Rough figures, taken from calculations and perturbed at random

{"compound": "bixbyite In2O3", "space_group": "Ia-3", "system": "Ti on In's site next to a vacancy of In", "method": "approximate HSE06", "pair binding energy (Ti_In(+1) + v_In(-3) → Ti_In–v_In(-2)) [eV]": 1.52}
{"compound": "InGaZnO4", "space_group": "P2/m", "system": "complex of Ga on the Zn site and a missing O atom, an ordered alloy", "method": "approximate HSE06", "binding energy (Fermi level at the conduction band's bottom) [eV]": -0.2}
{"compound": "diamond cubic Si", "space_group": "Fd-3m", "system": "nearest-neighbor pair of a tin atom occupying a silicon site and germanium in place of one silicon atom", "method": "approximate HSE06", "binding energy evaluated at mid-gap [eV]": -0.27}
{"compound": "zinc-blende GaAs", "system": "nearest-neighbor pair of interstitial Li and substitutional Si on the As sublattice", "method": "approximate HSE06", "binding energy associated with Si_As(-1) + Li_i(+1) → Si_As–Li_i(0) [eV]": 0.23}